Rough figures, taken from calculations and perturbed at random

[approximate HSE06] Al2O3, In on interstitial sites with charge +3, corundum: kinetic barrier to long-range diffusion (in all three dimensions) = 3.26 eV